Surrogate-model predictions

4H-SiC, N on C's site next to Te on C's site by ML-estimated HSE06 -> binding energy (positive if they attract) (N_C(+1) + Te_C(+2) → N_C–Te_C(+3)) -0.7 eV
α-Al2O3, nearest-neighbour configuration of the Ta_Al substitutional defect and the F_O substitutional defect by ML-HSE06 -> binding energy associated with F_O(-1) + Ta_Al(-2) → F_O–Ta_Al(-3) 2.67 eV
α-GaN, one Fe atom in an interstitial position next to Cd at a site normally held by Ga by surrogate HSE06 -> complex binding energy for total charge +2 1.43 eV
monoclinic HfO2, single Sc atom replacing Hf next to Mn occupying one Hf site by ML-estimated HSE06 -> binding energy (Fermi level at mid-gap) -0.11 eV